Estimates for ideal, clean interfaces

We ran ML-predicted r2SCAN+rVV10 on P6/mmm YCo5(0001)/P6_3/mmc AuSn(0001) and found that its work per unit area to separate the interface into two free surfaces is 3.12 J m-2.
When Cmcm Nb2B3(111)/Fm-3m Au(111) is calculated with ML-predicted r2SCAN+rVV10, the work per unit area to separate the interface into two free surfaces is 2.68 J m-2.
When Pm-3m SrTiO3(110) on Cc Ga2Se3(010) is calculated with ML-predicted r2SCAN+rVV10, the work per unit area to separate the interface into two free surfaces is 1.02 J m-2.
We ran ML-predicted r2SCAN+rVV10 on Fm-3m Ac(111)/P-3m1 Sb2Te(0001) and found that its work per unit area to separate the interface into two free surfaces is 1.34 J m-2.
When Fm-3m Pb(100)/R-3c Al2O3(01-12) is calculated with ML-predicted r2SCAN+rVV10 (remark: this method failed a lab check: work of separation), the work per unit area to separate the interface into two free surfaces is 0.6 J m-2.
When Fm-3m Co2FeAl(100)/P-3m1 Ba3MgNb2O9(01-11) is calculated with ML-predicted r2SCAN+rVV10 (remark: this method failed a lab check: work of separation), the work per unit area to separate the interface into two free surfaces is 3.2 J m-2.
We ran ML-predicted r2SCAN+rVV10 on Fm-3m Ca(110)/Pm-3m TmMg(100) and found that its work per unit area to separate the interface into two free surfaces is 1.58 J m-2.
We ran ML-predicted r2SCAN+rVV10 on P63/mmc Re(10-10) on I-42d CdGeAs2(110) (remark: this method failed a lab check: work of separation) and found that its work per unit area to separate the interface into two free surfaces is 2.76 J m-2.
We ran ML-predicted r2SCAN+rVV10 on Fm-3m TbN(100) on I-42m Ag2ZnSnS4(001) and found that its work per unit area to separate the interface into two free surfaces is 1.01 J m-2.
We ran ML-predicted r2SCAN+rVV10 on I4/mmm TiAl3(001) on R-3m PdCoO2(0001) and found that its work per unit area to separate the interface into two free surfaces is 5.62 J m-2.
When I4/mmm HfH2(101)/Pnma Sr2Sn(100) is calculated with ML-predicted r2SCAN+rVV10 (remark: this method failed a lab check: work of separation), the work per unit area to separate the interface into two free surfaces is 0.75 J m-2.
We ran ML-predicted r2SCAN+rVV10 on F-43m ScPdSb(110)/R-3m RbSmO2(10-14) and found that its work per unit area to separate the interface into two free surfaces is 0.98 J m-2.